Estimates for ideal, clean interfaces

{"formula": "Sb₂Te₃ (0001) deposited on ZnTe (111)B", "xc": "estimated r2SCAN+rVV10", "work of separation (WoS) [J m-2]": 0.32}
{"formula": "cubic ZnS (110) deposited on NaMgF₃ (010)", "xc": "estimated r2SCAN+rVV10", "work of separation (WoS) [J m-2]": 0.59}
{"formula": "Fm-3m DyH2(110) on Pnma NiSi(111)", "xc": "estimated r2SCAN+rVV10", "work of separation (WoS) [J m-2]": 2.59}
{"formula": "MgB₂ (10-11) deposited on KDyS₂ (10-14)", "xc": "estimated r2SCAN+rVV10", "remark": "this method failed a lab check: work of separation", "work of separation (WoS) [J m-2]": 0.98}
{"formula": "Pnma NiGe(001) on I4/mmm Hf3Te2(001)", "xc": "estimated r2SCAN+rVV10", "work of separation (WoS) [J m-2]": 0.67}
{"formula": "Fd-3m LuIr2(100) on P4/mmm MnGa(001)", "xc": "estimated r2SCAN+rVV10", "work of separation (WoS) [J m-2]": 4.2}
{"formula": "AcH₂ (110) deposited on GaF₃ (10-14)", "xc": "estimated r2SCAN+rVV10", "remark": "this method failed a lab check: work of separation", "work of separation (WoS) [J m-2]": 1.86}
{"formula": "PtSn (10-11) deposited on Ir (100)", "xc": "estimated r2SCAN+rVV10", "work of separation (WoS) [J m-2]": 3.73}
{"formula": "R-3m LiPb(11-20) on P42/mnm V8N(100)", "xc": "estimated r2SCAN+rVV10", "work of separation (WoS) [J m-2]": 2.43}
{"formula": "rock-salt NbN (100) deposited on LaMg (110)", "xc": "estimated r2SCAN+rVV10", "work of separation (WoS) [J m-2]": 2.05}
{"formula": "KO (110) deposited on Li₂Te (110)", "xc": "estimated r2SCAN+rVV10", "work of separation (WoS) [J m-2]": 0.93}
{"formula": "NiS (11-20) deposited on ZnSnF₆ (01-12)", "xc": "estimated r2SCAN+rVV10", "remark": "this method failed a lab check: work of separation", "work of separation (WoS) [J m-2]": 0.49}